Approximate values from a learned model (not simulated directly).

When Zr₃SnO₈ (Ia3̄) is calculated with ML-r2SCAN, quasi-harmonic to first order, the mean linear thermal expansion at 300 K by r2SCAN is 7 10⁻⁶/K.
When Co2AlSi (Fm-3m) is calculated with ML-r2SCAN, quasi-harmonic to first order, the mean linear thermal expansion at 300 K by r2SCAN is 9 10⁻⁶/K.
When BaZn₃O₄ (I4/mcm) is calculated with ML-r²SCAN, the mean linear thermal expansion at 300 K is 11 ppm/K.
When BaCuSi (P2₁3) is calculated with ML-r²SCAN, the mean linear thermal expansion at 300 K is 13 ppm/K.
We ran ML-r²SCAN on NiTe (nickel monotelluride) (P6₃/mmc) and found that its mean linear thermal expansion at 300 K is 16 ppm/K.
When Pb₂O(SeO₃)(SeO₄) (C2/c) is calculated with ML-r2SCAN+rVV10, quasi-harmonic to first order, the mean linear thermal expansion at 300 K by r2SCAN is 18 10⁻⁶/K.
When ordered MgAlSe₀.₅S₁.₅ (C2) is calculated with ML-r²SCAN, the mean linear thermal expansion at 300 K is 6 ppm/K.
When Be₁₁Al₂Si₁₁P₂₄ (P1) is calculated with ML-r²SCAN, the mean linear thermal expansion at 300 K is 4 ppm/K.